Source of all values: a machine-learned model estimating the named method's output, not calculations or measurements. Some random noise has been added.

Going by ML-estimated HSE06, the incremental binding energy (separate cluster and interstitial minus the combined complex, all neutral) for the Ta_i defect added to a vacancy with four Zn on neighbouring lattice sites in diamond cubic Si (Fd-3m) should be about 1.81 eV.
ML-estimated HSE06 | a substitutional scandium impurity at the silicon site neighboring a substitutional vanadium impurity at the silicon site in zinc-blende Si0.5Ge0.5 (an ordered alloy) | binding energy (neutral pair from neutral constituents, positive means attraction) | 1.1 eV
As for Mn on Si's site next to interstitial Co in diamond cubic Si (Fd-3m), the binding energy (positive if they attract) (between neutral defects) with ML-estimated HSE06 comes out at 1.9 eV.
Result for Ag on Si's site next to interstitial Ru in zinc-blende SiGe (F-43m, an ordered alloy), ML-estimated HSE06 level, binding energy (positive if they attract) (between neutral defects): about 1.4 eV.
